Machine-learning estimates for materials that may not exist (not first-principles results)

We ran ML-DFT (r2SCAN) on the (010) surface of MoSe3 (Pbcn) and found that its surface energy γ is 0.08 J m-2.

We ran ML-DFT (r2SCAN) on the (221) facet of elpasolite-type (NH4)2NaInF6 and found that its surface energy γ is 0.37 J m-2.

We ran ML-DFT (r2SCAN) on the (100) surface of La6NiAu2N (P21/c) and found that its surface energy γ is 0.81 J m-2.

When the (001) surface of KNi2N2 (I4/mcm) is calculated with ML-DFT (r2SCAN), the surface energy γ is 0.36 J m-2.

When the (101) facet of TlBa2LaHf4O12 (Pm) is calculated with ML-DFT (r2SCAN), the surface energy γ is 1.19 J m-2.

We ran ML-DFT (r2SCAN) on the (101) facet of Mg4(PH2)(OH)2F5 (Pm) and found that its surface energy γ is 0.49 J m-2.

We ran ML-DFT (r2SCAN) on the (0001) facet of intermetallic V5Nb2 (P6/mmm) and found that its surface energy γ is 2.55 J m-2.

We ran ML-DFT (r2SCAN) on the (110) facet of AgGaSeS (Cc) and found that its surface energy γ is 0.39 J m-2.

When the (101) surface of CoUSe3 (Pnma) is calculated with ML-DFT (r2SCAN), the surface energy γ is 0.50 J m-2.

We ran ML-DFT (r2SCAN) on the (100) facet of Ba2Zn(PO4)2 (C2/m) and found that its surface energy γ is 0.49 J m-2.

We ran ML-DFT (r2SCAN) on the (321) facet of niobium tantalum tin silicide (Nb4TaSn2Si) (I4/mcm) and found that its surface energy γ is 2.03 J m-2.

We ran ML-r²SCAN+rVV10 on the (01-12) surface of MgSbAs (P3m1) and found that its surface energy γ is 0.54 J m-2.

We ran ML-DFT (r2SCAN) on the (010) facet of BeAlSiO3N (Pca21) and found that its surface energy γ is 0.98 J m-2.

When the (111) surface of Rh6Zn5Ge (Pmc21) is calculated with ML-DFT (r2SCAN), the surface energy γ is 1.93 J m-2.

When the (013) facet of intermetallic YFe2Cu2Ag (Imm2) is calculated with ML-DFT (r2SCAN), the surface energy γ is 1.58 J m-2.

We ran ML-DFT (r2SCAN) on the (112) facet of intermetallic MgNi3Zn4 (P4/mmm) and found that its surface energy γ is 1.36 J m-2.

We ran ML-DFT (r2SCAN) on the (001) facet of Yb2Te4SO14 (P-1) and found that its surface energy γ is 0.35 J m-2.

When the (100) facet of intermetallic SrCoIn4 (Cmcm) is calculated with ML-DFT (r2SCAN), the surface energy γ is 0.78 J m-2.

When the (110) facet of intermetallic Mg2PdPt9 (P4/mmm) is calculated with ML-r²SCAN+rVV10, the surface energy γ is 2.19 J m-2.

We ran ML-r²SCAN+rVV10 on the (110) surface of Li3Sc6Se11 (Fd-3m) and found that its surface energy γ is 0.63 J m-2.

When the (01-12) surface of Sn2BeAs (R3m) is calculated with ML-DFT (r2SCAN), the surface energy γ is 0.58 J m-2.

When the (116) facet of magnesium barium telluride (Mg4BaTe5) (I-4m2) is calculated with ML-DFT (r2SCAN), the surface energy γ is 0.37 J m-2.

We ran ML-DFT (r2SCAN) on the (103) facet of lithium calcium zirconium fluoride (Li2CaZrF8) (I-4) and found that its surface energy γ is 0.60 J m-2.

We ran ML-DFT (r2SCAN) on the (101) facet of titanium cobalt silicide (TiCoSi) (Pnma) and found that its surface energy γ is 2.30 J m-2.